Formula & Theory & Remark & φ$_{Bn}$ [eV] \\
\hline
TiN (110)/monolayer HfSe$_{2}$ junction & ML-r²SCAN+rVV10 with HSE06 band edges & this method failed a lab check & 0.14 \\
IrO$_{2}$ (110)/monolayer HfSe$_{2}$ junction & ML-r²SCAN+rVV10 with HSE06 band edges & this method failed a lab check & 0.87 \\
Rh (110)/monolayer SnO junction & ML-r²SCAN+rVV10 with HSE06 band edges & this method failed a lab check & 2.12 \\
monolayer PtSe2 on Cd(0001) & ML-r²SCAN+rVV10 with HSE06 band edges & this method failed a lab check & 0.55 \\
Co (0001)/monolayer α-In$_{2}$Se$_{3}$ (octahedral In down) junction & ML-r²SCAN+rVV10 with HSE06 band edges & this method failed a lab check & -0.31 \\
monolayer h-BN on TiN(100) & ML-r²SCAN+rVV10 with HSE06 band edges & this method failed a lab check & 1.30 \\
Nb$_{2}$CS$_{2}$/monolayer PtSe$_{2}$ junction & ML-r²SCAN+rVV10 with HSE06 band edges & this method failed a lab check & 1.39 \\
Sb (01-12)/monolayer BiOI junction & ML-r²SCAN+rVV10 with HSE06 band edges & this method failed a lab check & -0.31 \\
TiS$_{2}$/monolayer WS$_{2}$ junction & ML-r²SCAN+rVV10 with HSE06 band edges & this method failed a lab check & 1.90 \\
Nb (100)/monolayer MoS$_{2}$ junction & ML-r²SCAN+rVV10 with HSE06 band edges & this method failed a lab check & 0.85 \\
monolayer α-In2Se3 (tetrahedral In down) on Ga(010) & ML-r²SCAN+rVV10 with HSE06 band edges & this method failed a lab check & 0.32 \\
Re (10-10)/monolayer GeSe junction & ML-r²SCAN+rVV10 with HSE06 band edges & this method failed a lab check & 0.81 \\
PdTe$_{2}$/monolayer Sb$_{2}$Te$_{3}$ junction & ML-r²SCAN+rVV10 with HSE06 band edges & this method failed a lab check & 0.10 \\
AuAl$_{2}$ (111)/monolayer MoSSe (S side down) junction & ML-r²SCAN+rVV10 with HSE06 band edges & this method failed a lab check & 0.38 \\
ZrC (100)/monolayer ZrSe$_{2}$ junction & ML-r²SCAN+rVV10 with HSE06 band edges & this method failed a lab check & 0.20 \\
monolayer PbI2 on TaC(100) & ML-r²SCAN+rVV10 with HSE06 band edges & this method failed a lab check & -0.49 \\
Zn (10-10)/monolayer antimonene junction & ML-r²SCAN+rVV10 with HSE06 band edges & this method failed a lab check & 0.79 \\
Sn (100)/monolayer PbI$_{2}$ junction & ML-r²SCAN+rVV10 with HSE06 band edges & this method failed a lab check & -0.06 \\
Cu$_{3}$Au (111)/monolayer HfS$_{2}$ junction & ML-r²SCAN+rVV10 with HSE06 band edges & this method failed a lab check & 0.27 \\
Td-WTe$_{2}$/monolayer Sb$_{2}$Te$_{3}$ junction & ML-r²SCAN+rVV10 with HSE06 band edges & this method failed a lab check & 0.29 \\
monolayer InSe on AuAl2(111) & ML-r²SCAN+rVV10 with HSE06 band edges & this method failed a lab check & 0.19 \\
monolayer SnS2 on TiN(110) & ML-r²SCAN+rVV10 with HSE06 band edges & this method failed a lab check & 0.42 \\
NbSe$_{2}$/monolayer SnSe$_{2}$ junction & ML-r²SCAN+rVV10 with HSE06 band edges & this method failed a lab check & 0.61 \\
Sn (100)/monolayer ZrSe$_{3}$ junction & ML-r²SCAN+rVV10 with HSE06 band edges & this method failed a lab check & 0.41 \\
monolayer HfS2 on Cu(110) & ML-r²SCAN+rVV10 with HSE06 band edges & this method failed a lab check & 0.27 \\
monolayer Bi2Te3 on Td-MoTe2 & ML-r²SCAN+rVV10 with HSE06 band edges & this method failed a lab check & -0.20 \\
monolayer GaSe on Cd(10-10) & ML-r²SCAN+rVV10 with HSE06 band edges & this method failed a lab check & 0.73 \\
monolayer GeSe on Pt3Sn(111) & ML-r²SCAN+rVV10 with HSE06 band edges & this method failed a lab check & 1.09 \\
Mo (100)/monolayer InSe junction & ML-r²SCAN+rVV10 with HSE06 band edges & this method failed a lab check & 1.05 \\
monolayer BiOI on Td-WTe2 & ML-r²SCAN+rVV10 with HSE06 band edges & this method failed a lab check & -0.10 \\
monolayer GeSe on Bi(0001) & ML-r²SCAN+rVV10 with HSE06 band edges & this method failed a lab check & 0.96 \\
PdBi$_{2}$/monolayer ZrSe$_{2}$ junction & ML-r²SCAN+rVV10 with HSE06 band edges & this method failed a lab check & 0.22 \\